Rough figures, taken from calculations and perturbed at random

At the approximate HSE06 level, the Al_Ge-Al_Ge pair in tetragonal GeO2 shows a neutral-state association energy of 0.54 eV. At the approximate HSE06 level, Al on the Si sublattice and a single C atom replacing Si on neighbouring sites in 4H-SiC shows a binding energy (positive if they attract) (Al_Si(-1) + C_Si(0) → Al_Si–C_Si(-1)) of 0.01 eV. At the approximate HSE06 level, a complex of Mg at a Ga site and Mg at a Ga site in zinc-blende GaAs (F-43m) shows a binding energy when E_F lies at mid-gap of -0.26 eV. According to approximate HSE06, Be on the Ga sublattice in the first coordination shell of F on the N sublattice in wurtzite GaN (P63mc) has a binding energy (positive if they attract) (between neutral defects) of 3.84 eV. At the approximate HSE06 level, the carbon vacancy beside tin replacing a carbon atom in C (Fd-3m) shows a binding energy of the neutral pair of 9.54 eV. According to approximate HSE06, N substituting for O adjacent to F occupying one O site in baddeleyite-type HfO2 has an energy released by the reaction F_O(+1) + N_O(-1) → F_O–N_O(0) of 0.27 eV. At the approximate HSE06 level, the Y_Hf-V_O complex in HfZrO4 (Pc) (an ordered alloy) shows a binding energy with the Fermi level at the conduction band's bottom of -0.09 eV. According to approximate HSE06, a nearest-neighbor pair of a V_Si vacancy and phosphorus at a silicon site in β-Si3N4 (P63/m) (remark: the host may rearrange around P_Si–v_Si(-1); P_Si–v_Si can rearrange into a lower defect; v_Si can rearrange into a lower defect) has an energy released by the reaction P_Si(+1) + v_Si(-2) → P_Si–v_Si(-1) of 1.95 eV.